Surrogate-model predictions

Calculations on MnPd(001) on a Tm(0001) substrate with estimated r2SCAN+rVV10 yield a work of separation of 3.26 J m-2.

Calculations on BaSnO$_3$(100) on a KN$_3$(001) substrate with estimated r2SCAN+rVV10 yield a work of separation of 0.67 J m-2.